Machine-learning estimates, not calculations

Task: estimate the ML-predicted r²SCAN+rVV10 result for the rutile-type MgF2(100)/Ta(110) interface (remark: this method failed a lab check: a work of adhesion's change between two substrates).
Answer: separation work 0.72 J/m2

Task: estimate the ML-predicted r²SCAN+rVV10 result for the MnP-type NiSi(011)/Tl(0001) interface (remark: this method has passed no lab check, and failed one on pairs that react).
Answer: separation work 1.43 J/m2